Estimated by a model fitted to DFT

estimated HSE06 hybrid DFT gives Ca on Ga's site next to Si on N's site in wurtzite GaN (P63mc) (remark: shallow levels aren't counted) a trap depth Ec − Et (0/2+) of 1.9 eV.